Calculated results with some random noise added

approximate HSE06 hybrid DFT gives an oxygen divacancy (V_O–V_O) in hafnon (HfSiO4) a (0/+) defect level above the top of the valence band of 4.05 eV.
approximate HSE06 hybrid DFT predicts that B at the Si position complexed with Ge at the Si position (B_Si–Ge_Si) in quartz (SiO2) [#154] has a (0/+) defect level above the top of the valence band of 0 eV.
approximate HSE06 hybrid DFT predicts that Na at the Mg position complexed with a missing Mg atom (Na_Mg–V_Mg) in cubic MgO [#225] has a (-/0) defect level above the top of the valence band of 0.79 eV.
approximate HSE06 hybrid DFT gives Al on Zr's site next to Si on Zr's site in monoclinic ZrO2 [P21/c] (remark: the host may rearrange around Al_Zr–Si_Zr(+1); the host may rearrange around Al_Zr–Si_Zr(+2)) a (+/2+) defect level above the top of the valence band of 0.8 eV.
approximate HSE06 hybrid DFT predicts that Se at the P position complexed with Sn at the In position (Se_P–Sn_In) in cubic InP [#216] has a (+/2+) defect level above the top of the valence band of 1.53 eV.
approximate HSE06 hybrid DFT predicts that a vacancy of Ca next to a vacancy of F in CaF2 [Fm-3m] has a (-/0) defect level above the top of the valence band of 1.45 eV.
approximate HSE06 hybrid DFT predicts that Al at the La position complexed with Sr at the La position (Al_La–Sr_La) in A-type La2O3 (remark: the host may rearrange around Al_La–Sr_La(+1)) has a (0/+) defect level above the top of the valence band of 0.76 eV.
approximate HSE06 hybrid DFT gives Si at the Hf position complexed with Sr at the Hf position (Si_Hf–Sr_Hf) in ferroelectric orthorhombic HfO2 (remark: some electrons of Si_Hf–Sr_Hf(-4) may be the host's own) a (4-/2-) defect level above the top of the valence band of 5.54 eV.